Please note that all values here are machine-learned estimates of the indicated method's results, not actual calculations or measurements. Some random noise has been added.

Entry for silicon containing one Mg atom in place of a host Si atom and substitutional Cu as nearest neighbours (remark: all defects neutral): ML-HSE06 binding energy = 1.6 eV.
As for the 1NN complex of the Pt_i defect with a single Fe atom replacing Ge in germanium, the binding energy (drop in energy from two distant neutral defects to one neutral pair) with ML-HSE06 comes out at about 1.15 eV.
ML-HSE06 neutral binding energy (referenced to the two isolated neutral defects, positive if pairing is favoured) for the Au-on-Ge substitution directly beside the Hf_Ge substitutional defect in SiGe, ordered as zinc blende (the real alloy is random): 0.53 eV.
We consider a single Na interstitial at the junction of amorphous Al0.6Hf0.4O1.7 and SiGe(001) (remark: an idealized interface; a learned potential made the glass), for which the ML-r2SCAN dopant segregation energy (best interface site relative to the semiconductor interior, negative if the interface is preferred) is -2.8 eV.
As for the Cu(001)-on-TiSi-ended Ti5Si3(0001) (Mn5Si3 structure) interface carrying 6.3 atoms/nm² of Mn (remark: this method has passed no lab check, and failed one on pairs that react), the relaxed work of adhesion with ML-r2SCAN+rVV10 comes out at 3.5 J/m².
If you need the interfacial segregation energy for one Al atom in place of a host Si atom located at the Si(001)/Lu boundary (remark: an idealized interface), ML-r2SCAN gives -1.45 eV.
Estimated association energy (energy released on pairing, with all species neutral) for the first-neighbour pair formed by Te on a host lattice site and Pt substituting for Ge in germanium (ML-HSE06): about 2.1 eV.
With the ML-HSE06 functional, the pairwise binding energy for Ge (Fd-3m) with one Ni atom in place of a host Ge atom sitting right next to a substitutional Sb atom (remark: all defects neutral) works out to 1.2 eV.
ML-r2SCAN | Cu(111) on B-ended TaB2(0001) (aluminium diboride structure) with P at 6.7 atoms per nm² where the two meet (remark: not checked against measurements) | interfacial work of separation | 1.0 J/m2
For a pair of adjacent defects in SiGe (F-43m) comprising substitutional Pd on the Ge site and one Se atom in place of a host Ge atom, the neutral-state binding energy at the ML-HSE06 level of theory is 1.56 eV.
Estimated binding energy (separated minus paired, all defects neutral) for a single Au interstitial with a single P atom replacing Be as its nearest neighbour in BeO (P63mc) (ML-HSE06): 2.9 eV.
Applied to Ir(001) in contact with LiYF4(112) (scheelite structure) across an interface containing a sheet density of 2.1e14 B atoms per cm² (remark: not checked against measurements), ML-r2SCAN gives the interfacial work of separation as 0.6 J/m2.
With exchange and correlation described by ML-r2SCAN+rVV10, the relaxed work of adhesion for Ir(111) on GaN(10-10) (wurtzite structure) with Ti at 11.2 atoms per nm² between them (remark: this method failed its lab check) is 3.6 J/m².
Entry for Pb(001) deposited over C at an areal density of 12.6 nm^-2 on Mo2C(101) (ζ-Fe2N structure) (remark: this method has passed no lab check, and failed one on pairs that react): ML-r2SCAN+rVV10 separation energy per unit area (after relaxation, impurity kept on the side that minimizes the energy) = 0.3 J/m2.
Evaluating the bulk-to-interface segregation energy for interstitial N at the interface between amorphous Ga0.7La0.3O1.5 and Si(001) (remark: an idealized interface; a learned potential made the glass) with ML-r2SCAN gives about -1.3 eV.
For a single Hf interstitial at the interface of Mg on SiGe(001) (remark: an idealized interface), we find the ML-r2SCAN bulk-to-interface transfer energy (dopant energy at the best interface site minus that in the semiconductor) to be about -2.59 eV.
What does ML-r2SCAN give for the relaxed film-substrate work of separation of Bi(0001) in contact with B-ended aluminium diboride-type ZrB2(0001) across an interface containing a sheet density of 3.5e14 S atoms per cm² (remark: not checked against measurements)? 0.5 J/m2.
